Estimates for ideal, clean interfaces

compound  theory  work of separation [J/m²]
I4/mmm NbGa3(101)/Fm-3m CoSi2(111) interface  ML-r2SCAN+rVV10  2.8
P-3m1 Ta2C(0001)/P-6m2 LiPd(10-11) interface  ML-r2SCAN+rVV10  3.4